Estimates for ideal, clean interfaces

Compound; Theory; Work of separation [J/m²]
PdAs2(100) [Pa-3] covered by HfW2(100) [Fd-3m]; ML-estimated r2SCAN+rVV10; 3.8